crystal & symmetry & functional & result \\
\hline
C10H12MoO2S4 & #2 & ML-r2SCAN+rVV10 shifted to the HSE06 gap & threshold energy for direct absorption of 10 per micrometer 1.61 eV \\
Ba3MnAl3Ga4Ir2 & #12 & ML-DFT (r2SCAN) & ωp,min 1.58 eV \\